Surrogate-model predictions

surrogate r²SCAN+rVV10 gives rhombohedral PdCoO2(0001) on a hexagonal VB2(10-12) substrate a work of separation per unit area of 4.9 J m⁻².